Q: What does ML-r2SCAN+rVV10 give for amorphous 67.1SiO2-19.8Al2O3-13.2MgO (mol%) (remark: a learned potential made the glass)?
A: The per-atom formation energy is -3.0 eV/atom.

Task: estimate the ML-r2SCAN with HSE06 band edges result for interstitial H in Ba(AsF6)F (space group P-1) (in the growth that favours it most) (remark: further charges may be stable).
Answer: formation energy with the Fermi level at midgap 0.4 eV

Task: estimate the ML-DFT (r2SCAN) result for amorphous 73.4SiO2-26.6Sc2O3 (mol%) (remark: a learned potential made the glass).
Answer: estimated band gap including tail states 4.3 eV

Q: What does ML-r2SCAN+rVV10 with HSE06 band edges give for Fm-3m Ac(110) on C2/c Ta2O5(111) (remark: this method failed a lab check)?
A: The barrier height ΦBn is 0.4 eV.

Q: What does ML-r2SCAN+rVV10 give for CsKHgBr4 (space group P21/m)?
A: The mh* is 1.3 m_e.

Q: What does ML-DFT (r2SCAN) give for CRhAlSi (space group F-43m)?
A: The formation energy from the elements is -0.1 eV/atom.

Q: What does ML-r2SCAN+rVV10 give for SrGeWO6 (space group P312)?
A: The estimated VBM–CBM gap is 2.9 eV.

Q: What does ML-r2SCAN+D3 give for amorphous Si5As30Se65 (remark: a learned potential made the glass)?
A: The ΔE_form is -0.1 eV/atom.

Q: What does ML-r2SCAN with HSE06 band edges give for a substitutional vanadium impurity at the Ir site in BiGaIr2Se6 (space group P21/m) (remark: further charges may be stable)?
A: The E(0/-) - E_VBM is 0.7 eV.

Task: estimate the ML-r2SCAN with HSE06 band edges result for a substitutional F impurity at the Sn site (F(Sn)) in Y3CuSnS7 (space group P63) (remark: further charges may be stable).
Answer: E(0/-) - E_VBM 1.1 eV

Q: What does ML-r2SCAN+rVV10 give for 2L-MgMoSeO6 (remark: this method failed a lab check)?
A: The work of adhesion (Wad) is 0.46 J/m2.

Q: What does ML-r2SCAN+U give for CaMn3Ti4O12 (space group Im-3) (remark: without LO-TO splitting)?
A: The highest-frequency Γ mode without LO–TO splitting is 738 cm⁻¹.

Task: estimate the ML-DFT (r2SCAN) result for Zr4Co3Pd (space group P4/mmm).
Answer: estimated VBM–CBM gap 0.0 eV

Task: estimate the ML-DFT (r2SCAN) result for PdSn4 on CdSe(0001).
Answer: interface energy E_int 0.4 J/m2

Q: What does ML-HSE06 on a learned potential's paths give for Bi migration by the vacancy mechanism in SrBi2NiSe5 (space group P21/c) (charge: 2, path: the easiest)?
A: The activation barrier for hopping is 1.1 eV.

Task: estimate the ML-r2SCAN+rVV10 with HSE06 band edges result for a Pnma Ni2Si(100) contact on Fm-3m PbS(110) (remark: this method failed a lab check).
Answer: barrier height ΦBn -0.1 eV

Q: What does ML-r2SCAN+rVV10 give for Fm-3m Mg2Si(110) on Pm-3m TbHg(110) (remark: this method failed a lab check)?
A: The ideal work of separation (W_sep) is 1.9 J/m2.

Task: estimate the ML-r2SCAN+rVV10 with HSE06 band edges result for P-31c Ti6O(0001) on F-43m ZnSe(110) (remark: this method failed a lab check).
Answer: barrier height ΦBn 0.2 eV

Q: What does ML-r2SCAN+rVV10 give for amorphous La47Sb11Se42 (remark: a learned potential made the glass)?
A: The per-atom formation energy is -1.8 eV/atom.

Q: What does ML-DFT (r2SCAN) give for amorphous Mo50Y21Nb18Zr11 oxide (remark: a learned potential made the glass)?
A: The static dielectric constant ε0 is 16.

Task: estimate the ML-r2SCAN+rVV10 with HSE06 band edges result for Sb on Mg's site in AgMg2SbSe4 (space group I-42m) (remark: further charges may be stable).
Answer: E(+/0) - E_VBM 1.0 eV

Task: estimate the ML-r2SCAN+rVV10 result for amorphous 30.7Ga2O3-35.3TiO2-34ZnO (mol%) (remark: a learned potential made the glass).
Answer: density 4.9 g/cc

Q: What does ML-hybrid DFT (HSE06) give for La2Ti3Bi2Pt2O16 (space group C2/c) (remark: without LO-TO splitting)?
A: The highest-frequency Γ mode without LO–TO splitting is 794 cm⁻¹.

Task: estimate the ML-DFT (r2SCAN) result for a Hf3Be/a-Al2O3 stack (remark: a learned potential made the glass).
Answer: unrelaxed work of adhesion 3.8 J/m2

Q: What does ML-DFT (r2SCAN) give for Na4La2Tl3As4F29 (space group P-1)?
A: The total (electronic + ionic) dielectric constant is 11.

Task: estimate the ML-r2SCAN+rVV10 result for K2Cu(TeO3)2 (space group Fdd2).
Answer: bulk elastic modulus 36 GPa

Task: estimate the ML-r2SCAN with hybrid band edges result for the interface between a-Y0.7Ce0.3O1.65 and Si (remark: a learned potential made the glass; this method failed a lab check).
Answer: ΔEc (Y0.7Ce0.3O1.65 relative to Si) 1.0 eV

Q: What does ML-r2SCAN with HSE06's shift give for amorphous Se65Zr35 oxide (remark: a learned potential made the glass; this method failed a lab check)?
A: The estimated Tauc bandgap Eg is 4.6 eV.

Task: estimate the ML-r2SCAN0 result for Ge19Sb4I4 (space group P-43n) (remark: without LO-TO splitting).
Answer: highest-frequency Γ mode without LO–TO splitting 291 cm⁻¹

Task: estimate the ML-hybrid DFT (HSE06) result for ordered SrSe0.8Te0.2 (105) (space group Immm) (from the bulk band edges).
Answer: ionisation energy 4.9 eV

Task: estimate the ML-DFT (r2SCAN) result for Zr4Cr3Sn2Pd3Rh6 (space group P4/mmm).
Answer: rigidity modulus 70 GPa

Q: What does ML-r2SCAN+rVV10 give for Ba16TiSn7S32 (100) (space group P1)?
A: The γ_surf is 0.6 J/m2.